* LuMnMoCl3O4 [P63cm, no. 185]: ML-r²SCAN+U shifted to the HSE06 gap ideal solar cell efficiency for a 0.5 μm thick absorber with direct absorption only 2 %
* Rb3SI [P4/nmm]: ML-hybrid DFT (HSE06) predicted smallest direct band-gap energy E_g,dir 2.8 eV